At the ML-r2SCAN meta-GGA level, Mg2 Pd1 Zn3 (R3̄m) shows an interband ε2 (3 eV) of 10.8.
According to ML-r2SCAN meta-GGA, Al1 Cu1 La1 Li1 (I4̄) has an interband ε2 (3 eV) of 9.1.
According to ML-r2SCAN meta-GGA, Cu1 Ga3 Zn12 (P4/mmm) has an interband ε2 (3 eV) of 9.3.
At the ML-r2SCAN meta-GGA level, Al4 Cu1 Mg1 Ni2 (R3̄m) shows an interband ε2 (3 eV) of 14.8.
At the ML-r2SCAN meta-GGA level, Ir1 Ta14 W1 (Cmmm) shows an interband ε2 (3 eV) of 16.3.
According to ML-r2SCAN meta-GGA, Ag7 As2 In2 Y3 Zn8 (P3m1) has an interband ε2 (3 eV) of 14.2.
At the ML-r2SCAN meta-GGA level, In5 La1 Pt2 (Immm) shows an interband ε2 (3 eV) of 13.7.
According to ML-r2SCAN meta-GGA, CuNaAl2 (P4mm) has an interband ε2 (3 eV) of 12.1.
At the ML-r2SCAN meta-GGA level, Ca1 Cu2 La3 (P4/mmm) shows an interband ε2 (3 eV) of 6.85.
According to ML-r2SCAN meta-GGA, Ag1 Au3 Ge1 (P2₁/m) has an interband ε2 (3 eV) of 9.4.
At the ML-r2SCAN meta-GGA level, MnAlTiGa (F-43m) shows an interband ε2 (3 eV) of 15.3.
At the ML-r2SCAN meta-GGA level, Al1 In3 Ir2 Sn2 (Amm2) shows an interband ε2 (3 eV) of 17.4.